Surrogate-model predictions

{"compound": "4H-SiC", "space_group": "P63mc, No. 186", "system": "vanadium-on-Si substitution neighboring a Be-on-Si substitution", "method": "ML-estimated DFT-HSE06", "complex binding energy (energy released on pairing) for neutral pair from neutral constituents [eV]": 1.45}
{"compound": "m-HfO2", "system": "As_Hf-Sc_Hf pair", "method": "surrogate HSE06", "equilibrium binding energy at the host's own trapped hole's level [eV]": 0.15}